Surrogate-model predictions

At the ML-estimated HSE06 level, the P_Zr–V_O complex in baddeleyite (ZrO₂) shows a binding energy (energy released on pairing) for (P_Zr-V_O)⁺ from P_Zr⁺ + V_O⁰ of 1.21 eV.
According to estimated HSE06, the C_Al–Mo_Al complex in alpha-Al₂O₃ in R3̄c has a binding energy (energy released on pairing) for neutral defects of 1.63 eV.
At the ML-HSE06 level, Fe on Al's site next to interstitial Fe in wurtzite AlN in P63mc shows a binding energy (energy released on pairing) for neutral defects of 1.48 eV.
At the ML-predicted HSE06 level, the Sn_Hf–Naᵢ complex in baddeleyite-type HfO₂ shows a binding energy (energy released on pairing) for (Sn_Hf-Naᵢ)⁺ from Sn_Hf⁰ + Naᵢ⁺ of 0.19 eV.
At the ML-HSE06 level, the B_Ga–Be_Ga complex in zinc-blende GaAs in F4̄3m shows a binding energy (energy released on pairing) for (B_Ga-Be_Ga)⁻ from B_Ga⁰ + Be_Ga⁻ of -0.07 eV.
At the ML-estimated HSE06 level, the Li_Ga–Nᵢ complex in wurtzite GaN in P6₃mc shows a binding energy (energy released on pairing) for (Li_Ga-Nᵢ)²⁺ from Li_Ga⁰ + Nᵢ²⁺ of 3.71 eV.
At the ML-estimated HSE06 level, the Naᵢ–Naᵢ complex in c-BN shows a binding energy (energy released on pairing) for neutral defects of 1.14 eV.